Surrogate-model predictions for materials that may not exist

Calculations on AuLa<sub>4</sub>Te<sub>3</sub> (space group I422) with ML-r2SCAN+rVV10 yield an imaginary dielectric function ε<sub>2</sub> (interband only) at 0.75 eV of 29.6. With ML-r²SCAN, we obtain for Ni<sub>8</sub>Be<sub>4</sub>Ti<sub>9</sub>C<sub>15</sub> (space group R-3m) an imaginary dielectric function ε<sub>2</sub> (interband only) at 0.75 eV of 35.2. Calculations on Zn<sub>5</sub>Ni<sub>2</sub>La (space group Immm) with ML-r²SCAN yield an imaginary dielectric function ε<sub>2</sub> (interband only) at 0.75 eV of 67. With ML-r²SCAN, we obtain for ScCoZnV (space group F-43m) an imaginary dielectric function ε<sub>2</sub> (interband only) at 0.75 eV of 32.6. Calculations on Re<sub>2</sub>Fe<sub>5</sub>Ta<sub>4</sub>La<sub>4</sub>Si<sub>3</sub> (space group Pm) with ML-r²SCAN yield an imaginary dielectric function ε<sub>2</sub> (interband only) at 0.75 eV of 44.5. Calculations on Ga<sub>2</sub>PtMg (space group P2<sub>1</sub>/m) with ML-r²SCAN yield an imaginary dielectric function ε<sub>2</sub> (interband only) at 0.75 eV of 46.0. Calculations on Rh<sub>3</sub>Mo<sub>3</sub>V<sub>8</sub> (space group P2<sub>1</sub>/m) with ML-r²SCAN yield an imaginary dielectric function ε<sub>2</sub> (interband only) at 0.75 eV of 86. With ML-r²SCAN, we obtain for SrFe<sub>7</sub>Ni<sub>3</sub>Sb<sub>2</sub>Ir (space group I4/mmm) an imaginary dielectric function ε<sub>2</sub> (interband only) at 0.75 eV of 43.1.